Estimated by a model fitted to DFT

Crystal; Functional; Separation work [J/m²]
YB4 (001) on top of Hf (10-10); ML-r²SCAN+rVV10; 5.42